According to ML-HSE06, tetragonal U4MnNb4Hg3O24 (I4/mmm, no. 139) has an optical dielectric constant of 5.1.
According to ML-HSE06, monoclinic Bi6TiV2O16 (C2, no. 5) has an optical dielectric constant of 5.0.